Rough figures, taken from calculations and perturbed at random

approximate HSE06 gives a fluorine–vacancy defect pair (F_O–V_Hf) in monoclinic HfO₂ (space group No. 14) (remark: the host may rearrange around F_O–v_Hf(+1); the host may rearrange around v_Hf(0)) a binding energy Eb (F_O• + V_Hf× ⇌ (F_O-V_Hf)•, positive = bound) of 0.73 eV.

approximate HSE06 predicts that a platinum–lithium defect pair (Pt_Si–Liᵢ) in c-Si has a binding energy Eb (neutral pair from neutral constituents, positive = bound) of 1.23 eV.

approximate HSE06 predicts that a beryllium–carbon defect pair (Be_Ga–C_As) in CuAu-type In₀.₅Ga₀.₅As (ordered alloy) has a binding energy Eb (neutral pair from neutral constituents, positive = bound) of -0.89 eV.

approximate HSE06 gives Se on S's site next to a vacancy of S in 2H-MoS2 (space group P63/mmc) a binding energy Eb (Se_S× + V_S× ⇌ (Se_S-V_S)×, positive = bound) of -0.21 eV.

approximate HSE06 predicts that an arsenic–silicon defect pair (As_Si–Si_C) in 4H-SiC (remark: As_Si–Si_C(+1) can rearrange into a lower defect; As_Si–Si_C can rearrange into a lower defect) has a binding energy Eb (neutral pair from neutral constituents, positive = bound) of 0.96 eV.

approximate HSE06 predicts that Cl on O's site next to interstitial F in monoclinic ZrO2 (space group P21/c) (remark: F_i(+1) can rearrange into a lower defect; F_i can rearrange into a lower defect) has a binding energy Eb (Cl_O• + Fᵢ• ⇌ (Cl_O-Fᵢ)••, positive = bound) of 1.77 eV.

approximate HSE06 predicts that a magnesium–zinc defect pair (Mg_Zn–Zn_Ga) in InGaZnO₄ (space group No. 10) (ordered alloy) has a binding energy Eb (neutral pair from neutral constituents, positive = bound) of 0.07 eV.

approximate HSE06 predicts that a lithium–vacancy defect pair (Li_Al–V_N) in 2H-AlN has a binding energy Eb (Li_Al× + V_N•• ⇌ (Li_Al-V_N)••, positive = bound) of 2.65 eV.

approximate HSE06 gives a boron–oxygen defect pair (B_Ga–O_As) in zinc-blende GaAs (remark: the host may rearrange around O_As(-1)) a binding energy Eb (B_Ga× + O_As′ ⇌ (B_Ga-O_As)′, positive = bound) of 1 eV.

approximate HSE06 gives a carbon–vacancy defect pair (C_B–V_B) in c-BN a binding energy Eb (C_B• + V_B× ⇌ (C_B-V_B)•, positive = bound) of 0.29 eV.

approximate HSE06 predicts that a boron–oxygen defect pair (B_Ge–Oᵢ) in alpha-Ge has a binding energy Eb (n-type limit, EF = Ec, positive = bound) of 0.92 eV.

approximate HSE06 predicts that a carbon–silicon defect pair (C_As–Si_As) in cubic BAs (space group No. 216) has a binding energy Eb (C_As′ + Si_As′ ⇌ (C_As-Si_As)′′, positive = bound) of -0.03 eV.

approximate HSE06 gives a boron–hydrogen defect pair (B_Si–Hᵢ) in β-Si₃N₄ (space group No. 176) a binding energy Eb (neutral pair from neutral constituents, positive = bound) of 4.34 eV.

approximate HSE06 gives Ta on Sn's site next to Zn on Sn's site in rutile SnO2 (space group P42/mnm) a binding energy Eb (Ta_Sn• + Zn_Sn× ⇌ (Ta_Sn-Zn_Sn)•, positive = bound) of 0.55 eV.

approximate HSE06 predicts that a copper–silicon defect pair (Cu_Zn–Si_Zn) in wurtzite ZnO (space group No. 186) has a binding energy Eb (Cu_Zn× + Si_Zn•• + e⁻ ⇌ (Cu_Zn-Si_Zn)•, positive = bound) of 0.93 eV.

approximate HSE06 predicts that an aluminum–hydrogen defect pair (Al_La–Hᵢ) in hexagonal La₂O₃ (space group No. 164) has a binding energy Eb (Al_La× + Hᵢ• ⇌ (Al_La-Hᵢ)•, positive = bound) of 0.83 eV.

approximate HSE06 predicts that W on Hf's site next to a vacancy of Zr in HfZrO4 (space group Pc) (an ordered alloy) (remark: some electrons of W_Hf–v_Zr(-7) may be the host's own; W_Hf–v_Zr(-7) may not be converged; some electrons of W_Hf(-3) may be the host's own; v_Zr can rearrange into a lower defect; a level of W_Hf–v_Zr may be missing) has a binding energy Eb (W_Hf′′′ + V_Zr′′′′ ⇌ (W_Hf-V_Zr)′′′′′′′, positive = bound) of -0.59 eV.

approximate HSE06 predicts that an oxygen–hydrogen defect pair (O_N–Hᵢ) in sinoite (Si₂N₂O) (remark: O_N–H_i(+2) is lower with its parts further apart) has a binding energy Eb (O_N• + Hᵢ• ⇌ (O_N-Hᵢ)••, positive = bound) of -0.79 eV.

approximate HSE06 predicts that S on P's site next to S on P's site in zinc-blende InP (space group F-43m) has a binding energy Eb (n-type limit, EF = Ec, positive = bound) of -0.05 eV.

approximate HSE06 predicts that a beryllium–vacancy defect pair (Be_Ga–V_N) in wurtzite GaN (space group No. 186) has a binding energy Eb (Be_Ga′ + V_N• ⇌ (Be_Ga-V_N)×, positive = bound) of 1.18 eV.

approximate HSE06 gives a carbon–hafnium defect pair (C_O–Hf_Al) in corundum (Al₂O₃) (remark: C_O–Hf_Al(+7) may not be converged; the host may rearrange around C_O–Hf_Al(+7); C_O(+6) may not be converged) a binding energy Eb (C_O•••••• + Hf_Al• ⇌ (C_O-Hf_Al)•••••••, positive = bound) of -2.49 eV.

approximate HSE06 gives a nitrogen–phosphorus defect pair (N_Se–P_Se) in 2H-WSe₂ a binding energy Eb (N_Se× + P_Se′ ⇌ (N_Se-P_Se)′, positive = bound) of -0.54 eV.

approximate HSE06 gives an aluminum–copper defect pair (Al_Si–Cuᵢ) in quartz (SiO₂) (space group No. 154) (remark: the host may rearrange around Al_Si–Cu_i(-2); the host may rearrange around Cu_i(-1)) a binding energy Eb (Al_Si′ + Cuᵢ′ ⇌ (Al_Si-Cuᵢ)′′, positive = bound) of -0.32 eV.

approximate HSE06 gives an aluminum–magnesium defect pair (Al_Ti–Mg_Ti) in tetragonal SrTiO₃ (remark: sensitive to the host's soft mode; the perfect host can distort, which the reference lacks; the host may rearrange around Al_Ti–Mg_Ti(0); the host may rearrange around Mg_Ti(0)) a binding energy Eb (Al_Ti× + Mg_Ti× ⇌ (Al_Ti-Mg_Ti)×, positive = bound) of 0.33 eV.